Estimated by a model fitted to DFT

Task: estimate the surrogate DFT-HSE06 result for La on Si's site next to a vacancy of Hf in HfSiO4 [I41/amd].
Answer: complex binding energy (La_Si′ + Vac_Hf′′ -> (La_Si-Vac_Hf)′′′, > 0 is attractive) 1.8 eV

Task: estimate the ML-DFT-HSE06 result for Mg on In's site next to interstitial Co in zinc-blende InP [F-43m].
Answer: complex binding energy (Mg_In′ + Coᵢ•• -> (Mg_In-Coᵢ)•, > 0 is attractive) 0.86 eV

Q: What does surrogate DFT-HSE06 give for a beryllium dopant on a lanthanum site adjacent to a gallium dopant on a lanthanum site (BeLa–GaLa) in rhombohedral LaAlO₃ (remark: shallow levels aren't counted)?
A: The (3+/2+) thermodynamic transition level above the valence band edge is 0.17 eV.

Task: estimate the ML-estimated DFT-r2SCAN result for interstitial gallium (Gaᵢ) diffusion in C [Fd3̄m, no. 227] (diamond-cubic, neutral charge state).
Answer: migration barrier 3.42 eV

Task: estimate the ML-estimated DFT-HSE06 result for a nitrogen dopant on an oxygen site adjacent to a scandium dopant on a silicon site (NO–ScSi) in α-quartz SiO₂.
Answer: complex binding energy (N_O′ + Sc_Si′ -> (N_O-Sc_Si)′′, > 0 is attractive) -1.61 eV

Q: What does surrogate DFT-HSE06 give for a zirconium dopant on a hafnium site adjacent to hydrogen at an interstitial site (Zr_Hf–Hᵢ) in monoclinic HfO₂ [P2₁/c, no. 14]?
A: The complex binding energy (Zr_Hf× + Hᵢ• -> (Zr_Hf-Hᵢ)•, > 0 is attractive) is 0.01 eV.

Task: estimate the estimated DFT-HSE06 result for K on Hf's site next to Mn on Hf's site in HfZrO4 [Pc] (an ordered alloy).
Answer: complex binding energy (neutral defects, > 0 is attractive) 0.95 eV

Task: estimate the surrogate DFT-r2SCAN result for interstitial carbon (Cᵢ) diffusion in Ge (2- charge state).
Answer: migration barrier 0.67 eV

Task: estimate the ML-estimated DFT-HSE06 result for an oxygen vacancy defect adjacent to lithium at an interstitial site (Vac_O–Liᵢ) in c-In₂O₃.
Answer: complex binding energy (Vac_O•• + Liᵢ• -> (Vac_O-Liᵢ)•••, > 0 is attractive) -0.63 eV

Q: What does estimated DFT-HSE06 give for chromium at an interstitial site adjacent to nickel at an interstitial site (Crᵢ–Niᵢ) in CaF₂ [Fm3̄m, no. 225]?
A: The complex binding energy (neutral defects, > 0 is attractive) is 0.6 eV.

Q: What does ML-predicted DFT-r2SCAN give for interstitial iron (Feᵢ) diffusion in Sc₂O₃ [Ia3̄, no. 206] (bixbyite, 2+ charge state)?
A: The migration barrier is 1.39 eV.

Q: What does ML-estimated DFT-HSE06 give for an aluminum dopant on an indium site adjacent to a tin dopant on a gallium site (AlIn–SnGa) in InGaZnO₄ [P2/m, no. 10] (an ordered alloy)?
A: The complex binding energy (Fermi energy at the valence band edge, > 0 is attractive) is -0.02 eV.